formula & space group & case & theory & remark & result \\
\hline
Pnma GdScO3(001) on I4mm BaSrTi2O6(110) [perovskite (100)], fit 2 & - & - & ML-r2SCAN+rVV10 & this method failed a lab check & work of separation W_sep 2.44 J/m2 \\
Li4SiO4 & Cmcm, no. 63 & antisite silicon on the lithium sublattice, in the growth limit that most favours this defect & ML-r2SCAN with HSE06 band edges & further charges may be stable & formation energy for EF in the middle of the band gap 2.73 eV \\